Read every value below as a machine-learned estimate of what the stated method would give, not as a calculation or measurement. Some random noise has been added.

ML-HSE06 | a complex of a single H atom replacing P and a single Cl atom replacing P at nearest-neighbour separation in zinc-blende GaP | pair dissociation energy (energy needed to split the neutral pair into isolated neutral defects) | 2.0 eV
For the pairwise binding energy for the nearest-neighbour configuration of the Y-on-Ge substitution and F occupying one Ge site in SiGe (remark: all defects neutral), the ML-HSE06 value is about 3.21 eV.
Property: segregation energy (energy change on moving the dopant from inside the semiconductor to its most stable interface site); system: a single Se atom replacing Si at an interface site in the MnSi/SiGe(001) stack (remark: an idealized interface); ML-r2SCAN value: -2.1 eV.
ML-r2SCAN predicts the segregation energy (dopant energy at the best interface site minus that inside the semiconductor) for B on a host lattice site at the PtGe/Si(111) interface (remark: an idealized interface) to be about -0.5 eV.
